# Predictions of a model fitted to DFT for possibly hypothetical materials (not calculations)

According to ML-r2SCAN and r2SCAN+rVV10, SrZn₃Se₄ (space group Amm2, no. 38) has an optical dielectric constant of 6.07.

At the ML-r²SCAN level, In₃Ga₃Ni₄Bi₈Pd₄ (space group Pm, no. 6) shows a free-carrier plasma frequency of 3.80 eV.

According to an ML model of a dielectric-dependent hybrid + spin-orbit coupling, the LaInO₃/BaSnₓTi₁₋ₓO₃ (x = 0.25) interface, coherently strained to (001)-oriented LaScO₃ (remark: this method failed a lab check) has a conduction band offset Ec(BaSn₀.₂₅Ti₀.₇₅O₃) − Ec(LaInO₃) of -1.59 eV.

At the ML-r²SCAN level, Sc2SbP (space group P4/nmm) shows an estimated band gap of 0.00 eV.

At the ML-r2SCAN+rVV10 with HSE06 band edges level, cubic SrF₂(110) with a tetragonal BaTiO₃(110) overlayer shows a valence band offset Ev(BaTiO₃) − Ev(SrF₂) of 3.26 eV.

At the ML-r2SCAN+rVV10 level, HgMo₃Se₆ (space group P6̄m2, no. 187) shows a modulus of rigidity (G) of 23.7 GPa.

According to an ML model of a learned potential, glassy Ge₁₉Sb₂₉Se₃₆Te₁₆ has a volumetric mass density of 5.24 g/cm^3.

According to ML-HSE, an Al-on-Be substitution in BeCN₂ (space group I4̄2d, no. 122) (remark: further charges may be stable) has a (+/0) donor level above the valence band of 3.86 eV.

At the ML-HSE level, a Hg-on-Rb antisite defect in Rb₄HgP₂S₈ (space group P1̄, no. 2) (remark: further charges may be stable) shows a (+/0) donor level above the valence band of 1.69 eV.

At the ML-r2SCAN+D4 level, SiO(SeO₃) (space group P2₁2₁2₁, no. 19) shows a static dielectric constant ε0 of 5.70.

According to ML-r2SCAN+U, Ca3ScGaSi3O12 (space group Ia-3) has an estimated band gap of 4.97 eV.

According to ML-r2SCAN on a learned potential's paths, C vacancy diffusion in PtTaC₂ (space group P4/mmm, no. 123) (path: the easiest) has a migration barrier Em of 1.95 eV.

According to ML-r²SCAN, PrAu₃B (space group P4mm, no. 99) has an electron-phonon resistivity at 300 K of 25.1 μΩ·cm.

At the ML-RPBE level, the (001) Ta₃Fe₈Si₄ surface (space group I4/mmm, no. 139) shows an energy of hydrogen adsorption with the revised Perdew–Burke–Ernzerhof (RPBE) functional of -0.54 eV.

According to ML-r²SCAN, Sr₃ZrSi₂O₉ (space group P2₁/c, no. 14) has an optical dielectric constant of 3.16.

According to ML-r2SCAN+rVV10, the neutral Te vacancy in Zr₂Te₃ (space group P2₁/m, no. 11) (Te-rich) has an E_f of 3.50 eV.